Machine-learning estimates, not calculations

[ML-estimated r2SCAN+rVV10] film of RuAl(110) on rock salt-type CaO(110) (remark: this method failed a lab check: a work of adhesion's change between two substrates): ideal work of separation (W_sep) = 1.62 J/m2
[ML-estimated r2SCAN+rVV10] Fm-3m Co(111)/Cmcm TiSi2(010) stack: separation work = 4.57 J/m2
[ML-estimated r2SCAN+rVV10] P6_3/mmc Zr(10-11)/Pnma PbBr2(001) stack (remark: this method failed a lab check: work of separation): separation work = 2.15 J/m2
[ML-estimated r2SCAN+rVV10] Fm-3m Co2MnGa(110) on C2/m Nb6C5(021): separation work = 3.5 J/m2
[ML-estimated r2SCAN+rVV10] Fm-3m Al(110) on I4/mmm Sr2TiO4(001) (remark: this method failed a lab check: work of separation): separation work = 1.11 J/m2
[ML-estimated r2SCAN+rVV10] Cmcm YGe3(010)/I-42m Cu2CdGeTe4(001) stack (remark: this method failed a lab check: work of separation): separation work = 1.86 J/m2
[ML-estimated r2SCAN+rVV10] Pnma CaZrO3(100)/Cmm2 V2MoO8(010) stack: separation work = 1.94 J/m2
[ML-estimated r2SCAN+rVV10] Fm-3m LaMg3(100)/Im-3m V(100) stack: separation work = 2.27 J/m2
[ML-estimated r2SCAN+rVV10] P2_1/m ZrTe3(001)/I4/mmm Th2N2Te(103) stack (remark: this method failed a lab check: work of separation): separation work = 0.56 J/m2
[ML-estimated r2SCAN+rVV10] film of Al(001) on rhombohedral perovskite-type LaAlO3(10−10) (remark: this method failed a lab check: a work of adhesion's change between two substrates): ideal work of separation (W_sep) = 1.01 J/m2
[ML-estimated r2SCAN+rVV10] Fddd TiSi2(001)/P-6m2 InSe(0001) stack (remark: this method failed a lab check: work of separation): separation work = 0.54 J/m2
[ML-estimated r2SCAN+rVV10] Pm-3m SrTl(110) on P63mc MoN(11-20): separation work = 2.03 J/m2